Estimated by a model fitted to DFT

compound; functional; remark; result
TaIr3(100)/ScPt(110) stack; surrogate r2SCAN+rVV10; -; work of interfacial separation 4.2 J/m²
Ce(001)/ζ-Fe2N-type V2C(111) stack; surrogate r2SCAN+rVV10; this method has passed no lab check, and failed one on pairs that react; work of separation (WoS) 3.2 J/m²
Fm-3m Al(111) on R-3m Sb(01-15); surrogate r2SCAN+rVV10; -; work of interfacial separation 0.79 J/m²
Fm-3m KF(100) on R-3 BaSnF6(01-12); surrogate r2SCAN+rVV10; -; work of interfacial separation 0.43 J/m²
Al(001)/scheelite-type SrMoO4(001) stack; surrogate r2SCAN+rVV10; this method failed a lab check: a work of adhesion's change between two substrates; work of separation (WoS) 0.58 J/m²
Pnma BaCeO3(010) on Fm-3m CaTe(100); surrogate r2SCAN+rVV10; -; work of interfacial separation 0.94 J/m²
V(100)/ScSe(100) stack; surrogate r2SCAN+rVV10; -; work of interfacial separation 1.87 J/m²
Ag(001) on B-ended Mo2B(001) (CuAl2 structure); surrogate r2SCAN+rVV10; this method has passed no lab check, and failed one on pairs that react; work of separation (WoS) 2.46 J/m²